## monoclinic SnNi6Cu9La9 (P21/c, no. 14)
ML-r²SCAN+rVV10 results
shear modulus: 21.7 GPa